Surrogate-model predictions

a cubic Ir₂P(100)/cubic Li₂S(110) junction was studied in surrogate r²SCAN+rVV10 (remark: this method failed a lab check: work of separation), where its work of separation equals 1.67 J/m².